Approximate values: calculated results with some random noise added.

For Au with Ti in solid solution (750 K), approximate DFT-r2SCAN gives the segregation energy at the deepest site as -0.23 eV.
Based on approximate DFT-r2SCAN, the partition energy (inside Si0.75Ge0.25 less inside Si) for the Si0.75Ge0.25/Si(001) heterojunction with Br incorporated interstitially at the interface (1.69×10¹⁴ cm⁻²) (remark: the alloy is an ordered stand-in) is estimated at about -0.22 eV.
Evaluating the top of the highest hop in which the guest moves for V_Ti-mediated Zr_Ti diffusion in anatase titanium dioxide (I4_1/amd, tetragonal, charge state -4) (remark: The r2SCAN search in 96 sites also met a path whose top is at only about 2.0 eV) with approximate DFT-r2SCAN gives about 2.62 eV.
Our approximate r2SCAN+rVV10 with HSE06 band edges estimate of the electron barrier from the lower sheet into the upper for a HfS2/TeO2 van der Waals heterostructure is about -2.23 eV.
Result for Ge on Al's site next to Mg on Al's site in alpha-Al2O3 (R-3c), approximate PBE0 level, binding energy (positive if they attract) (Ge_Al(-1) + Mg_Al(-1) → Ge_Al–Mg_Al(-2)): about -0.83 eV.
The approximate DFT-r2SCAN number for the segregation energy per defect of the molybdenum Σ = 3 (112) boundary with one compressed-site vacancy per 2-fold supercell is -0.49 eV.
When substitutional Fe on the Al, Ga or In site at the In0.5Al0.5P/In0.5Ga0.5P(001) heterointerface (1.55×10¹⁴ cm⁻²) is treated with approximate DFT-HSE06, the energy relative to the main interface site (in place of Ga, in the interior of In0.5Ga0.5P) is about -0.08 eV.
